Approximate values from a learned model for possibly hypothetical materials (not calculations)

crystal & space group & case & theory & result \\
\hline
Mo2Pt3Rh2 & C2/m & - & ML-r2SCAN & imaginary part of the interband dielectric function at 2 eV 45.2 \\
SrGeB2O6 & R-3 & - & ML-r2SCAN & specific heat capacity at constant volume cV (T = 298 K) 0.554 J/g·K \\
Zr3MoN6 & P-1 & at 300 K & ML-r2SCAN & median MFP of heat-carrying phonons 47 nm \\
Sn3SrTe4 & Cmmm & - & ML-r2SCAN+rVV10 & elastic stiffness C66 13.0 GPa \\
C6H18FeHgLa4S5Sb2 & P-1 & - & ML-r2SCAN+rVV10 & estimated band-gap deformation potential dE_g/d ln V 0.25 eV \\
MoOCl4 & P2_1/c & - & ML-r2SCAN+rVV10 & elastic stiffness C12 7 GPa \\
CuLa2LiO2S2 & P-4m2 & - & ML-r2SCAN & hole effective mass along [001] 3.4 m₀ \\
Ca3NbGe3IrAu & C2/m & - & ML-r2SCAN & elastic stiffness C33 139 GPa \\